Estimated by a model fitted to DFT

crystal	functional	remark	result
Ag (110)/RbNdS2 (10-11) stack	ML-predicted r²SCAN+rVV10	this method failed a lab check: work of separation	interface separation energy 0.59 J/m²
Rb2SnCl6 (110)/ZrS3 (001) stack	ML-predicted r²SCAN+rVV10	-	interface separation energy 0.18 J/m²
ZrPtGe (100)/PdCu3 (110) stack	ML-predicted r²SCAN+rVV10	-	interface separation energy 4.19 J/m²
NbIr3 (111)/TiB2 (0001) stack	ML-predicted r²SCAN+rVV10	-	interface separation energy 6.27 J/m²
Cu3Au (111)/OsO2 (110) interface	ML-predicted r²SCAN+rVV10	this method has passed no lab check, and failed one on pairs that react	work of interfacial separation per unit area 1.71 J/m²
BaAg2 (011)/HoHg (111) stack	ML-predicted r²SCAN+rVV10	-	interface separation energy 1.49 J/m²
Au (111)/Sr2Nb5O9 (001) stack	ML-predicted r²SCAN+rVV10	-	interface separation energy 1.63 J/m²
Dy (0001)/TiAl (101) stack	ML-predicted r²SCAN+rVV10	-	interface separation energy 2.74 J/m²
Sr2Nb5O9 (001)/SrHg (110) stack	ML-predicted r²SCAN+rVV10	-	interface separation energy 1.11 J/m²
RbI (100)/Ag2O3 (010) stack	ML-predicted r²SCAN+rVV10	-	interface separation energy 0.72 J/m²
Ti2O (10-10)/Ni3Sn4 (001) stack	ML-predicted r²SCAN+rVV10	-	interface separation energy 3.68 J/m²
Bi2Te2S (0001)/hexagonal BN (0001) stack	ML-predicted r²SCAN+rVV10	-	interface separation energy 0.29 J/m²
Cu3TaTe4 (100)/ZnTe (100) stack	ML-predicted r²SCAN+rVV10	-	interface separation energy 0.72 J/m²
Co (0001)/NbO (110) interface	ML-predicted r²SCAN+rVV10	this method has passed no lab check, and failed one on pairs that react	work of interfacial separation per unit area 3.27 J/m²
Zn (0001)/HfN (110) interface	ML-predicted r²SCAN+rVV10	this method has passed no lab check, and failed one on pairs that react	work of interfacial separation per unit area 2.35 J/m²
Ba3GeO (010)/BaI2 (100) stack	ML-predicted r²SCAN+rVV10	-	interface separation energy 0.55 J/m²
Ti2AlN (0001)/NbPd3 (001) stack	ML-predicted r²SCAN+rVV10	-	interface separation energy 5.12 J/m²
SrNbO3 (010)/KF (100) stack	ML-predicted r²SCAN+rVV10	this method failed a lab check: work of separation	interface separation energy 0.96 J/m²
Ag2BaSnS4 (001)/KCl (100) stack	ML-predicted r²SCAN+rVV10	-	interface separation energy 0.22 J/m²
Cu (001)/LaAlO3 (10−10) interface	ML-predicted r²SCAN+rVV10	this method failed a lab check: a work of adhesion's change between two substrates	work of interfacial separation per unit area 1.01 J/m²
Au (001)/Y-terminated YB2 (0001) interface	ML-predicted r²SCAN+rVV10	this method has passed no lab check, and failed one on pairs that react	work of interfacial separation per unit area 3.49 J/m²
Fm-3m MgSe(100) on R-3m CdCN2(01-12)	ML-predicted r²SCAN+rVV10	-	interface separation energy 0.47 J/m²
PtSi (100)/Pd (110) stack	ML-predicted r²SCAN+rVV10	-	interface separation energy 4.4 J/m²
V5Si3 (110)/NbRu (110) stack	ML-predicted r²SCAN+rVV10	-	interface separation energy 4.82 J/m²